These calculated values have been blurred a little, so none is exact

approximate HSE06 gives a Sn atom occupying a Hf site paired with a N atom at an interstitial site in baddeleyite-type HfO2 a 0/-1 level, VBM-referenced of 2.51 eV.